Learned estimates of DFT results for materials that may not exist (not first-principles results)

Calculations on La2NI3 (Ibam) with ML-DFT-r2SCAN yield a universal anisotropy index of 3.2.

With ML-DFT-r2SCAN, we obtain for La5YMn6 (Immm) a universal anisotropy index of 0.263.

Calculations on La3Zn4Si2 (C2/m) with ML-DFT-r2SCAN yield a universal anisotropy index of 0.44.

Calculations on Y2Mn3ClSi4 (P-4m2) with ML-DFT-r2SCAN yield a universal anisotropy index of 0.145.

Calculations on Sr2YAlO6 (I-42m) with ML-DFT-r2SCAN yield a universal anisotropy index of 0.49.

Calculations on ordered Cs1.5Na1.5Ta2Ag3S8 (P2_1/c) with ML-r2SCAN+rVV10 yield a universal anisotropy index of 0.95.

Calculations on ScSnCu4Ga2 (P4/mmm) with ML-DFT-r2SCAN yield a universal anisotropy index of 1.79.

Calculations on Ba2Sc10Ga4Ni4Sn (I4/mcm) with ML-DFT-r2SCAN yield a universal anisotropy index of 0.32.